Predictions of a model fitted to DFT for known or invented materials (not simulated directly):

1. LaIn₀.₇₅Sc₀.₂₅O₃–Bi₀.₅La₀.₅LuO₃ heterointerface on a (001) BiScO₃ substrate: an ML model of a dielectric-dependent hybrid with spin–orbit coupling (remark: this method failed a lab check) Ev(LaSc₀.₂₅In₀.₇₅O₃) - Ev(La₀.₅Bi₀.₅LuO₃) -0.79 eV
2. Sn₂O₃ (R-3, no. 148), Cl-on-O substitution (ClO), defect formation energy minimized over growth conditions: ML-r2SCAN+rVV10 with HSE06 band edges (remark: further charges may be stable) defect formation energy with EF halfway between the VBM and CBM 1.56 eV
3. K₄SiO₄ (P2₁/c, no. 14): ML-DFT-r2SCAN shear modulus μ 16.7 GPa
4. non-crystalline zirconium yttrium oxide (Y/(Zr+Y) = 0.1): ML-DFT-r2SCAN (remark: a learned potential made the glass) DC dielectric constant 23.7
5. NaCa₂ScO₄ (P1, no. 1): ML-DFT-r2SCAN effective mass (holes) 2.75 mₑ
6. Sc10Si3Sb3 (P-62m): ML-DFT-r2SCAN plasma frequency 2.03 eV
7. (20-25) Sc₂Ge₁₇ surface (R-3m, no. 166): ML-DFT-r2SCAN E_surf 1.06 J m-2
8. stack with a mixed oxide of sodium (75%) and boron (25%) between amorphous SiO₂ and amorphous HfO₂: ML-DFT-r2SCAN (remark: a learned potential made the glass; this method failed a lab check; the HfO2 is largely crystalline) threshold voltage shift -1.374 V
9. P-3m1 SnS₂(0001)/C2/c Bi₂Se₃O₁₀(100): ML-r2SCAN+rVV10 with HSE06 band edges Ev(SnS₂) - Ev(Bi₂Se₃O₁₀) 1.65 eV
10. crystalline W₃Al deposited on amorphous ZrO₂, with 4.5 interfacial O atoms per nm²: ML-DFT-r2SCAN (remark: a learned potential made the glass) work of adhesion Wad for rigid separation 3.43 J m-2
11. RbLuF₆ (Cm, no. 8): ML-DFT-r2SCAN (remark: without LO-TO splitting) maximum zone-center phonon frequency (no LO-TO splitting) 587 cm-1
12. Rb4ZnAs2 (R-3m), Zn vacancy: ML-DFT-HSE06 (remark: further charges may be stable) (+/0) charge transition level above the VBM 0.72 eV